Rough figures, taken from calculations and perturbed at random

formula	system	theory	binding energy associated with Ca_Al(-1) + Cl_O(+1) → Ca_Al–Cl_O(0) [eV]
α-Al2O3	single Ca atom replacing Al and Cl occupying one O site side by side	approximate HSE06	0.7